Surrogate-model predictions for possibly hypothetical materials (not calculations):

[ML-DFT (r2SCAN)] CrHfCoCu (Pmmm): ε′(633 nm) = 5.2
[ML-DFT (r2SCAN)] MgTi2Rh2 (Cm): ε′(633 nm) = 4.5
[ML-DFT (r2SCAN)] Ag6NiPb2 (P-62m): ε′(633 nm) = -13.6
[ML-DFT (r2SCAN)] Yb4O7P6 (Im-3m): ε′(633 nm) = 4.1
[ML-DFT (r2SCAN)] RuRh4Al3 (Pmmm): ε′(633 nm) = -3.7
[ML-DFT (r2SCAN)] MgRhCuGa (Pmmm): ε′(633 nm) = -3.8
[ML-DFT (r2SCAN)] Hf2P (P-62m): ε′(633 nm) = 1.8
[ML-DFT (r2SCAN)] In2ZnY9 (P4/mmm): ε′(633 nm) = -7.4
[ML-DFT (r2SCAN)] Hf4Fe2In3Sn2 (P2/m): ε′(633 nm) = 3.7
[ML-DFT (r2SCAN)] Ru4NiAl (P4/mcc): ε′(633 nm) = -13.6
[ML-DFT (r2SCAN)] MgGaTi4Ge2 (Amm2): ε′(633 nm) = 2.7
[ML-DFT (r2SCAN)] NaCeMg3Al28Fe2 (P4/mmm): ε′(633 nm) = -18.0